Surrogate-model predictions

According to surrogate r²SCAN+rVV10, Pnma PbCl2(100) on R-3m SrNiF6(11-20) has a work of separation of 0.39 J/m².
At the surrogate r²SCAN+rVV10 level, face-centered cubic Pt(111) grown on orthorhombic CrB(010) shows a work of separation of 4.92 J/m².
At the surrogate r²SCAN+rVV10 level, rhombohedral Y2C(0001) grown on cubic HfW2(111) shows a work of separation of 3.25 J/m².
At the surrogate r²SCAN+rVV10 level, trigonal Co2AlSi2(0001) grown on orthorhombic NbB(010) shows a work of separation of 4.61 J/m².
According to surrogate r²SCAN+rVV10, monoclinic TaSe3(10-2) grown on orthorhombic Zr3AlN(021) has a work of separation of 2.53 J/m².
According to surrogate r²SCAN+rVV10, tetragonal BaTe3(100) grown on trigonal SrMg2As2(10-11) has a work of separation of 0.55 J/m².
According to surrogate r²SCAN+rVV10, monoclinic TiO(201) grown on cubic VN(100) has a work of separation of 2.6 J/m².
According to surrogate r²SCAN+rVV10, hexagonal Ti2GaC(0001) grown on orthorhombic PdSi(111) has a work of separation of 4.38 J/m².
According to surrogate r²SCAN+rVV10, cubic VN(100) grown on cubic Pd3Sn(111) has a work of separation of 1.63 J/m².
According to surrogate r²SCAN+rVV10, P63/m Nb3Se4(11-20) on Fd-3m C(100) (remark: this method failed a lab check: work of separation) has a work of separation of 1.43 J/m².
According to surrogate r²SCAN+rVV10, Pm-3m CoAl(100) on Fm-3m Co2MnGe(100) has a work of separation of 6.31 J/m².
At the surrogate r²SCAN+rVV10 level, P63/mmc Ti(0001) on Fd-3m YRh2(100) shows a work of separation of 4.43 J/m².
According to surrogate r²SCAN+rVV10, Immm Ti3B4(001) on Ibam Ba2ZnSb2(010) (remark: this method failed a lab check: work of separation) has a work of separation of 1.08 J/m².
At the surrogate r²SCAN+rVV10 level, NaCl-type InTe(111) grown on tetragonal SnO(001) (remark: this method failed a lab check: work of separation) shows a work of separation of 0.44 J/m².
At the surrogate r²SCAN+rVV10 level, ζ-Fe2N-type V2C(110) grown on body-centered cubic Ta(110) shows a work of separation of 4.48 J/m².
At the surrogate r²SCAN+rVV10 level, cubic Cu3Au(100) grown on pyrochlore Gd2Ti2O7(100) (remark: this method failed a lab check: work of separation) shows a work of separation of 1.07 J/m².
At the surrogate r²SCAN+rVV10 level, Fd-3m Bi2Sn2O7(110) on P63mc CdSe(11-20) shows a work of separation of 0.38 J/m².
At the surrogate r²SCAN+rVV10 level, monoclinic TiS3(001) grown on tetragonal AgYTe2(001) shows a work of separation of 0.25 J/m².
According to surrogate r²SCAN+rVV10, cubic LuRh2(111) grown on hexagonal TaS2(0001) has a work of separation of 2.48 J/m².
According to surrogate r²SCAN+rVV10, FeSi-type PdGa(110) grown on cubic GaAs(110) (remark: this method failed a lab check: work of separation) has a work of separation of 1.46 J/m².
According to surrogate r²SCAN+rVV10, Ag(111) bonded to scheelite-type SrMoO4(112) (remark: this method failed a lab check: a work of adhesion's change between two substrates) has a work of separation of 0.59 J/m².
At the surrogate r²SCAN+rVV10 level, face-centered cubic Al(111) grown on rhombohedral RbDyS2(10-14) (remark: this method failed a lab check: work of separation) shows a work of separation of 0.78 J/m².
According to surrogate r²SCAN+rVV10, C2/m Hf2Te(001) on P6/mmm HfB2(10-11) has a work of separation of 1.89 J/m².
According to surrogate r²SCAN+rVV10, Fm-3m CoSi2(111) on P-3m1 TiTe2(0001) has a work of separation of 0.74 J/m².
At the surrogate r²SCAN+rVV10 level, hexagonal Pt2Si3(0001) grown on tetragonal SrWO4(112) (remark: this method failed a lab check: work of separation) shows a work of separation of 0.85 J/m².
According to surrogate r²SCAN+rVV10, fluorite-type PtIn2(111) grown on face-centered cubic Pt(111) has a work of separation of 2.76 J/m².
According to surrogate r²SCAN+rVV10, Fm-3m PtSn2(111) on Pca21 CoAsS(100) (remark: this method failed a lab check: work of separation) has a work of separation of 1.1 J/m².
At the surrogate r²SCAN+rVV10 level, P6/mmm SrAg5(10-10) on P4/mbm Nb3B2(111) shows a work of separation of 2.65 J/m².
At the surrogate r²SCAN+rVV10 level, Fm-3m Rb2S(111) on P-421m BaTe3(101) shows a work of separation of 0.3 J/m².
According to surrogate r²SCAN+rVV10, cubic RuAl(100) grown on body-centered cubic K(100) has a work of separation of 1.43 J/m².
According to surrogate r²SCAN+rVV10, P-6m2 ZrTe(10-11) on Pm-3m ZrIr3(111) has a work of separation of 3.79 J/m².
According to surrogate r²SCAN+rVV10, cubic YMg(110) grown on α-Ga(001) has a work of separation of 2.25 J/m².